# Estimates from a network trained on simulations for known or invented materials (not first-principles results)

Formula	Functional	Remark	Electron injection barrier [eV]
film of Pm$\bar{3}$m TbZn(110) on R$\bar{3}$m MgAl$_2$Se$_4$(0001), coincidence cell 2	ML-r2SCAN+rVV10 with HSE06 band edges	this method failed a lab check; 4f levels left out	0.06
C2 Ni5Ge3(100) on I-42d CuAlSe2(101)	ML-r2SCAN+rVV10 with HSE06 band edges	this method failed a lab check	1.29